Estimated by a model fitted to DFT

Task: estimate the ML-predicted HSE result for a Sc substitutional on Hf adjacent to a Be substitutional on Hf in HfO₂ (Pca2₁).
Answer: binding energy of the complex for (Be_Hf-Sc_Hf)⁻ from Be_Hf⁰ + Sc_Hf⁻ (energy released on pairing) 0.78 eV